Properties predicted by machine learning for known or invented materials (not first-principles results):

We ran ML-r2SCAN and r2SCAN+rVV10 on SrAl2Se2S2 (Cccm, #66) and found that its static dielectric constant is 8.3.
When Ba2ZrTeO6 (I41/amd, #141) is calculated with ML-r2SCAN+U and HSE06, the static dielectric constant is 49.2.
When ZnBeS2 (Pmc21, #26) is calculated with ML-r2SCAN meta-GGA, the static dielectric constant is 8.0.
When Sr19Si7Ge4Pb3O47 (P-3m1, #164) is calculated with ML-r2SCAN meta-GGA, the static dielectric constant is 17.7.